ML-r2SCAN+D3 gives amorphous Sb20Si6Te74 (remark: a learned potential made the glass) a formation energy per atom (ΔE$_{f}$) of 0.04 eV per atom.
ML-r2SCAN+D3 predicts that amorphous Si42Se33S25 (remark: a learned potential made the glass) has a formation energy per atom (ΔE$_{f}$) of -0.39 eV per atom.
ML-DFT (r2SCAN) gives amorphous Si68Y24Mg8 oxide (remark: a learned potential made the glass) a formation energy per atom (ΔE$_{f}$) of -3.13 eV per atom.
ML-r2SCAN+D3 gives a-Sb$_{29}$Se$_{29}$Ta$_{9}$Te$_{33}$ (remark: a learned potential made the glass) a formation energy per atom (ΔE$_{f}$) of -0.19 eV per atom.
ML-DFT (r2SCAN) predicts that a-SiLaO$_{x}$N$_{y}$ (Si:La = 91:9, O:N = 89:11) (remark: a learned potential made the glass) has a formation energy per atom (ΔE$_{f}$) of -2.73 eV per atom.
ML-DFT (r2SCAN) gives a-Al$_{0.43}$Y$_{0.29}$Si$_{0.28}$O$_{1.64}$ (remark: a learned potential made the glass) a formation energy per atom (ΔE$_{f}$) of -3.28 eV per atom.
ML-DFT (r2SCAN) gives amorphous Si67Al28Y5 oxynitride with 40% N (remark: a learned potential made the glass) a formation energy per atom (ΔE$_{f}$) of -2.19 eV per atom.
ML-r2SCAN+D3 gives a-Sb$_{14}$Te$_{86}$ (remark: a learned potential made the glass) a formation energy per atom (ΔE$_{f}$) of 0.07 eV per atom.
ML-DFT (r2SCAN) gives amorphous Si92Ta8 oxynitride with 17% N (remark: a learned potential made the glass) a formation energy per atom (ΔE$_{f}$) of -2.52 eV per atom.
ML-r2SCAN+D3 gives amorphous Se19Te81 (remark: a learned potential made the glass) a formation energy per atom (ΔE$_{f}$) of 0.10 eV per atom.
ML-r2SCAN+D3 gives a-As$_{16}$Ga$_{18}$Ge$_{10}$Se$_{19}$Te$_{37}$ (remark: a learned potential made the glass) a formation energy per atom (ΔE$_{f}$) of -0.15 eV per atom.
ML-DFT (r2SCAN) predicts that a-Al$_{0.57}$Ga$_{0.37}$Ta$_{0.06}$O$_{1.56}$ (remark: a learned potential made the glass) has a formation energy per atom (ΔE$_{f}$) of -2.79 eV per atom.
ML-r2SCAN+D3 predicts that amorphous Sb29Si10S61 (remark: a learned potential made the glass) has a formation energy per atom (ΔE$_{f}$) of -0.34 eV per atom.
ML-r2SCAN+D3 predicts that a-Ga$_{19}$S$_{6}$Sb$_{9}$Te$_{66}$ (remark: a learned potential made the glass) has a formation energy per atom (ΔE$_{f}$) of -0.14 eV per atom.
ML-DFT (r2SCAN) predicts that amorphous Al53Si31Mg11Ti5 oxide (remark: a learned potential made the glass) has a formation energy per atom (ΔE$_{f}$) of -3.03 eV per atom.
ML-r2SCAN+D3 predicts that a-Ge$_{3}$S$_{84}$Si$_{13}$ (remark: a learned potential made the glass) has a formation energy per atom (ΔE$_{f}$) of -0.23 eV per atom.